## YKCs2I6 (Fm-3m, #225)
ML-r2SCAN+rVV10 results
hole mass: 1.5 m_e

## SiOHCl (Pnma, #62)
ML-r2SCAN+U+rVV10 results
hole mass: 4 m_e

## Cs3InH6 (Cmc21)
ML-r2SCAN results
hole mass: 1.9 m_e

## Co4Tl3Y6F30 (P-1, #2)
ML-r2SCAN+U results
hole mass: 37 m_e